Estimates for ideal, clean interfaces

ML-predicted r²SCAN+rVV10 run on TiH2(101) (I4/mmm) deposited on Sr2TiO4(001) (I4/mmm) (remark: this method failed a lab check: work of separation) finished: ideal work of separation (W_sep) = 0.9 J/m²
ML-predicted r²SCAN+rVV10 run on FeNi(001) (P4/mmm) deposited on MgCu2(100) (Fd-3m) finished: ideal work of separation (W_sep) = 3 J/m²
ML-predicted r²SCAN+rVV10 run on Pd7Se4(100) (P2_12_12) deposited on TiSi2(010) (Cmcm) finished: ideal work of separation (W_sep) = 3.3 J/m²
ML-predicted r²SCAN+rVV10 run on Co2MnSi(110) (Fm-3m) deposited on CaP(10-10) (P-62m) (remark: this method failed a lab check: work of separation) finished: ideal work of separation (W_sep) = 2.2 J/m²
ML-predicted r²SCAN+rVV10 run on Rh(111) (Fm-3m) deposited on RuGa2(111) (Fddd) (remark: this method failed a lab check: work of separation) finished: ideal work of separation (W_sep) = 3.7 J/m²
ML-predicted r²SCAN+rVV10 run on PrHg(110) (Pm-3m) deposited on MnF2(100) (P4_2/mnm) (remark: this method failed a lab check: work of separation) finished: ideal work of separation (W_sep) = 1.5 J/m²
ML-predicted r²SCAN+rVV10 run on Cd(0001) on ZrO2(001) (baddeleyite structure) (remark: this method failed a lab check: a work of adhesion's change between two substrates) finished: separation work = 0.5 J/m²
ML-predicted r²SCAN+rVV10 run on Ti2AlN(0001) (P6_3/mmc) deposited on CuInS2(110) (I-42d) (remark: this method failed a lab check: work of separation) finished: ideal work of separation (W_sep) = 3.2 J/m²
ML-predicted r²SCAN+rVV10 run on W(111) (Im-3m) deposited on ScB2(10-11) (P6/mmm) finished: ideal work of separation (W_sep) = 3.5 J/m²
ML-predicted r²SCAN+rVV10 run on Cu(111) (Fm-3m) deposited on ZrSi2(010) (Cmcm) finished: ideal work of separation (W_sep) = 3.4 J/m²
ML-predicted r²SCAN+rVV10 run on Co(0001) (P6_3/mmc) deposited on BaMg2Bi2(0001) (P-3m1) (remark: this method failed a lab check: work of separation) finished: ideal work of separation (W_sep) = 1.7 J/m²
ML-predicted r²SCAN+rVV10 run on Fm-3m ThP(100) on I4/mcm V5Si3(100) finished: ideal work of separation (W_sep) = 2.8 J/m²
ML-predicted r²SCAN+rVV10 run on P63/mmc Ho(0001) on I41/amd ThSiO4(100) (remark: this method failed a lab check: work of separation) finished: ideal work of separation (W_sep) = 1.8 J/m²
ML-predicted r²SCAN+rVV10 run on KAlF4(001) (P4/mbm) deposited on GaN(10-10) (P6_3mc) finished: ideal work of separation (W_sep) = 0.4 J/m²
ML-predicted r²SCAN+rVV10 run on BeO(10-10) (P6_3mc) deposited on RbLuO2(0001) (R-3m) finished: ideal work of separation (W_sep) = 0.3 J/m²
ML-predicted r²SCAN+rVV10 run on KDyS2(10-14) (R-3m) deposited on SiSe2(010) (Ibam) finished: ideal work of separation (W_sep) = 0.3 J/m²
ML-predicted r²SCAN+rVV10 run on HfMo2(100) (Fd-3m) deposited on Hf2Si(101) (I4/mcm) finished: ideal work of separation (W_sep) = 4.3 J/m²
ML-predicted r²SCAN+rVV10 run on SnS2(0001) (P-3m1) deposited on SnSe2(0001) (P-3m1) finished: ideal work of separation (W_sep) = 0.3 J/m²
ML-predicted r²SCAN+rVV10 run on Y(0001) on Sr-terminated SrZrO3(010) (orthorhombic perovskite type) (remark: this method failed a lab check: a work of adhesion's change between two substrates) finished: separation work = 1.5 J/m²
ML-predicted r²SCAN+rVV10 run on BeSe(110) (F-43m) deposited on MgSe2(110) (Pa-3) finished: ideal work of separation (W_sep) = 0.5 J/m²
ML-predicted r²SCAN+rVV10 run on Cmcm Hf3AlN(010) on Pm-3m HoRh(100) finished: ideal work of separation (W_sep) = 4.8 J/m²
ML-predicted r²SCAN+rVV10 run on InTe(100) (Fm-3m) deposited on InAs(100) (F-43m) (remark: this method failed a lab check: work of separation) finished: ideal work of separation (W_sep) = 0.8 J/m²
ML-predicted r²SCAN+rVV10 run on YGe3(010) (Cmcm) deposited on Ca2Si(001) (Pnma) (remark: this method failed a lab check: work of separation) finished: ideal work of separation (W_sep) = 1.5 J/m²
ML-predicted r²SCAN+rVV10 run on Pm-3m MgPd(100) on Pm-3m ScRh3(111) finished: ideal work of separation (W_sep) = 3.2 J/m²